Values estimated by a neural network

ML-HSE06 + spin-orbit coupling run on interface of In0.9375Ga0.0625P0.4375Sb0.5625 with InxGa1−xAs (x = 0.875), coherently strained to (001)-oriented Al0.3125Ga0.6875Sb (remark: this method failed a lab check) finished: conduction-band edge of the second layer above that of the first layer = -0.50 eV
ML-HSE06 + spin-orbit coupling run on interface of CdSe with GaAs1−xSbx (x = 0.5), coherently strained to (001)-oriented GaSb (remark: this method failed a lab check) finished: conduction-band edge of the second layer above that of the first layer = 0.21 eV
ML-HSE06 + spin-orbit coupling run on interface of In0.1875Ga0.8125As0.25Sb0.75 with In0.1875Al0.5Ga0.3125P, coherently strained to (001)-oriented GaAs0.25P0.75 (remark: this method failed a lab check) finished: conduction-band edge of the second layer above that of the first layer = 0.16 eV
ML-HSE06 + spin-orbit coupling run on interface of InAs with AlAs1−xSbx (x = 0.9375), coherently strained to (001)-oriented GaAs (remark: this method failed a lab check) finished: conduction-band edge of the second layer above that of the first layer = 0.62 eV
ML-HSE06 + spin-orbit coupling run on interface of InxAl1−xP (x = 0.0625) with AlAs1−xPx (x = 0.6875), coherently strained to (001)-oriented InP (remark: this method failed a lab check) finished: conduction-band edge of the second layer above that of the first layer = 0.04 eV
ML-HSE06 + spin-orbit coupling run on interface of InxAl1−xAs (x = 0.75) with In0.3125Ga0.6875As0.875Sb0.125, coherently strained to (001)-oriented InP (remark: this method failed a lab check) finished: conduction-band edge of the second layer above that of the first layer = -0.13 eV
ML-HSE06 + spin-orbit coupling run on interface of Ge with ZnSe1−xTex (x = 0.4375), coherently strained to (001)-oriented Si0.5Ge0.5 (remark: this method failed a lab check) finished: conduction-band edge of the second layer above that of the first layer = 0.22 eV
ML-HSE06 + spin-orbit coupling run on interface of Cd0.25Mg0.75S0.3125Se0.6875 with In0.4375Al0.5625As0.3125P0.1875Sb0.5, coherently strained to (110)-oriented InAs0.6875P0.3125 (remark: this method failed a lab check) finished: conduction-band edge of the second layer above that of the first layer = 0.29 eV